Surrogate-model predictions

Calculations on interstitial K next to interstitial Na in α-quartz SiO2 with ML-predicted HSE06 (remark: shallow levels aren't counted) yield a ε(+2/0) − E_V of 5.13 eV.
Calculations on a nearest-neighbor pair of a Cu_i interstitial and Hf in place of one Al atom in alpha-Al2O3 with surrogate HSE06 (remark: shallow levels aren't counted) yield a +2/+1 thermodynamic level (from VBM) of 5.96 eV.
With estimated HSE06, we obtain for the nearest-neighbour configuration of an extra Be atom between lattice sites and Mg substituting for Zr in monoclinic ZrO2 (remark: shallow levels aren't counted) a (+2/0) level measured from the valence band maximum of 0.81 eV.
Calculations on a complex of zinc in place of one molybdenum atom and zirconium on the molybdenum site in bulk 2H-MoS2 with ML-HSE06 (remark: shallow levels aren't counted) yield a -1/-2 level relative to the VBM of 0.26 eV.
Calculations on a complex of a chlorine interstitial and a nickel atom at an interstitial site in silicon with ML-estimated HSE06 (remark: shallow levels aren't counted) yield a +1/0 thermodynamic level (from VBM) of 1.02 eV.
Calculations on Na at a Hf site paired with Se in place of one O atom in Hf0.5Zr0.5O2 in hafnia's polar orthorhombic form, with Hf and Zr in alternate (001) planes with ML-predicted HSE06 (remark: shallow levels aren't counted) yield a +3/+1 thermodynamic level (from VBM) of 1.41 eV.
With ML-estimated HSE06, we obtain for interstitial O beside an extra, interstitial Ga atom in monoclinic Ga2O3 (remark: shallow levels aren't counted) a thermodynamic +3/+1 level above the valence band of 1.72 eV.
With surrogate HSE06, we obtain for one Be atom in an interstitial position immediately neighbouring an interstitial N atom in wurtzite GaN (remark: shallow levels aren't counted) a transition level above valence band (+2/+1) of 0.95 eV.